## AlSb–GaAs heterointerface, (001) orientation, at the in-plane lattice constant of GaAs
ML-HSE06 + spin-orbit coupling results
remark: this method failed a lab check
barrier height for holes going from AlSb to GaAs: 0.70 eV

## In$_{0.125}$Al$_{0.375}$Ga$_{0.5}$N–In$_{0.3125}$Al$_{0.625}$Ga$_{0.0625}$N heterointerface, (0001) orientation, at the in-plane lattice constant of Al$_{0.5625}$Ga$_{0.4375}$N
ML-HSE06 + spin-orbit coupling results
remark: this method failed a lab check
barrier height for holes going from In$_{0.125}$Al$_{0.375}$Ga$_{0.5}$N to In$_{0.3125}$Al$_{0.625}$Ga$_{0.0625}$N: -0.12 eV